Rough figures, taken from calculations and perturbed at random

4H-SiC, P on C's site next to interstitial H by approximate HSE06 -> thermodynamic charge transition level (+2/0) from the valence band 0.89 eV
ZrO2 (P21/c), interstitial Sb atom in the -1 charge state, monoclinic by approximate HSE06 -> rate-limiting migration barrier (within the (1 0 0) plane) 2.33 eV